Estimated by a model fitted to DFT

monoclinic Ga₂O₃, S–C defect pair (S_{O}–Cᵢ) by estimated HSE (remark: shallow levels aren't counted) => (+2/+1) double donor level above the valence band 2.45 eV
hafnon (HfSiO₄), Mg–Mo defect pair (Mg_{Si}–Mo_{Hf}) by ML-estimated HSE => Eb (Mg_{Si}[−2] + Mo_{Hf}[+1] ⇌ (Mg_{Si}–Mo_{Hf})[−1], isolated defects minus complex) 1.19 eV
diamond cubic Si (space group Fd-3m), Cr–Cl defect pair (Cr_{Si}–Clᵢ) by ML-estimated HSE (remark: shallow levels aren't counted) => (+1/0) donor level above the valence band 1.08 eV
alpha-Al₂O₃, As–F defect pair (As_{O}–F_{O}) by surrogate HSE (remark: shallow levels aren't counted) => (0/−2) transition level above the valence band 7.52 eV
C-type Y₂O₃, Ge–Sr defect pair (Ge_{Y}–Sr_{Y}) by surrogate HSE => Eb (Ge_{Y}[−2] + Sr_{Y}[−1] ⇌ (Ge_{Y}–Sr_{Y})[−3], isolated defects minus complex) -0.34 eV
ZnTe (space group F-43m), diffusion of the O_{Te}-V_{Te} complex, zinc-blende, charge state 0 by surrogate r²SCAN => migration barrier 2.1 eV
HfZrO₄ (space group Pc), Cd–Si defect pair (Cd_{Hf}–Si_{Hf}), an ordered alloy by ML-predicted HSE => Eb (Cd_{Hf}[−1] + Si_{Hf}[+1] ⇌ (Cd_{Hf}–Si_{Hf})[0], isolated defects minus complex) 0.97 eV
HfO2 (space group Pca21), Ti migration by the interstitial mechanism, polar orthorhombic, charge +3 by surrogate r²SCAN => migration barrier 2.85 eV
rock-salt MgO, As–Be defect pair (As_{O}–Be_{Mg}) by surrogate HSE (remark: shallow levels aren't counted) => (0/−1) acceptor level above the valence band 3.06 eV
α-quartz GeO₂ (space group P3₁21), Ti–Cu defect pair (Ti_{Ge}–Cuᵢ) by surrogate HSE => Eb (Ti_{Ge}[0] + Cuᵢ[+1] ⇌ (Ti_{Ge}–Cuᵢ)[+1], isolated defects minus complex) 0.21 eV
wurtzite AlN (space group P63mc), Fe on Al's site next to Li on Al's site by estimated HSE => Eb (neutral pair from neutral constituents, isolated defects minus complex) 0.4 eV
diamond-cubic Ge, B–Zn defect pair (B_{Ge}–Zn_{Ge}) by estimated HSE => Eb (neutral pair from neutral constituents, isolated defects minus complex) -0.6 eV
wurtzite GaN (space group P6₃mc), Be–Li defect pair (Beᵢ–Liᵢ) by surrogate HSE (remark: shallow levels aren't counted) => (+3/+1) transition level above the valence band 2.88 eV
zinc-blende SiGe (space group F-43m), Be–Sn defect pair (Be_{Si}–Sn_{Ge}), an ordered alloy by ML-HSE => Eb (Be_{Si}[−2] + Sn_{Ge}[0] ⇌ (Be_{Si}–Sn_{Ge})[−2], isolated defects minus complex) 0.03 eV
ZrO₂ (space group P2₁/c), diffusion of the Re_{Zr}-V_{Zr} complex, monoclinic, charge state -1 by surrogate HSE => migration barrier 3.4 eV
CaF₂ (space group Fm-3m), C at the F position paired with the vanadium interstitial by ML-estimated HSE (remark: shallow levels aren't counted) => (+2/+1) double donor level above the valence band 3.92 eV
cubic diamond (C), Al–Cr defect pair (Al_{C}–Crᵢ) by estimated HSE (remark: shallow levels aren't counted) => (0/−1) acceptor level above the valence band 4.77 eV
tetragonal SrTiO₃ (space group I4/mcm), As–Ba defect pair (As_{O}–Ba_{Sr}) by ML-estimated HSE (remark: shallow levels aren't counted) => (+1/−1) transition level above the valence band 2.02 eV
zircon (ZrSiO₄), Ge–Sn defect pair (Ge_{Si}–Sn_{Si}) by ML-predicted HSE => Eb (Ge_{Si}[0] + Sn_{Si}[−2] ⇌ (Ge_{Si}–Sn_{Si})[−2], isolated defects minus complex) 0.17 eV
beta-Si₃N₄ (space group P6₃/m), C–Y defect pair (C_{Si}–Y_{Si}) by ML-predicted HSE => Eb (neutral pair from neutral constituents, isolated defects minus complex) 1.55 eV
β-SiC, Sn–Mn defect pair (Sn_{Si}–Mnᵢ) by estimated HSE (remark: shallow levels aren't counted) => (+3/+2) triple donor level above the valence band 0.14 eV
α-quartz SiO2 (space group P3221), Zn on Si's site next to interstitial N by ML-predicted HSE (remark: shallow levels aren't counted) => (+1/0) donor level above the valence band 1.81 eV
TiSi₂ (space group Fddd), diffusion of the Hf_{Ti}-V_{Ti} complex, C54 by ML-predicted r²SCAN => migration barrier 4.38 eV
h-BN (space group P63/mmc), Ga on B's site next to Mn on B's site by ML-predicted HSE => Eb (neutral pair from neutral constituents, isolated defects minus complex) 0.35 eV
GaAs (space group F-43m), C hopping between interstitial positions, zinc-blende, charge state +2 by surrogate r²SCAN => migration barrier 0.98 eV
zinc-blende CdTe (space group F-43m), Ge on Cd's site next to Se on Te's site by surrogate HSE => Eb (neutral pair from neutral constituents, isolated defects minus complex) 0.34 eV
bixbyite Sc₂O₃, C–Mg defect pair (C_{O}–Mg_{Sc}) by surrogate HSE => Eb (C_{O}[+6] + Mg_{Sc}[−1] ⇌ (C_{O}–Mg_{Sc})[+5], isolated defects minus complex) 2.34 eV
bixbyite In₂O₃, Mo–Se defect pair (Mo_{In}–Se_{O}) by ML-HSE => Eb (Mo_{In}[+2] + Se_{O}[0] ⇌ (Mo_{In}–Se_{O})[+2], isolated defects minus complex) 0.17 eV
InP (space group F-43m), K migration by the interstitial mechanism, zinc-blende, charge +1 by surrogate HSE => migration barrier 1.16 eV
GaP (space group F-43m), O hopping between interstitial positions, zinc-blende, charge state -2 by surrogate r²SCAN => migration barrier 1.76 eV
SnO₂ (space group P4₂/mnm), diffusion of the Ge_{Sn}-V_{Sn} complex, rutile, charge state -4 by estimated r²SCAN => migration barrier 2.25 eV
cubic BAs (space group F-43m), O on As's site next to interstitial As by ML-estimated HSE (remark: shallow levels aren't counted) => (0/−1) acceptor level above the valence band 1.42 eV